Estimates for ideal, clean interfaces

ML-estimated r2SCAN+rVV10 gives CdSiAs2(101) on top of Xe(100) a work of separation of 0.17 J/m².

ML-estimated r2SCAN+rVV10 predicts that P63/mmc Lu(0001) on Cmcm CaSO4(100) (remark: this method failed a lab check: work of separation) has a work of separation of 1.14 J/m².